Surrogate-model predictions for known or invented materials (not calculations).

ML-r2SCAN run on Al9Au3InIr2Y8 (P1) finished: predicted energy band gap = 0.0 eV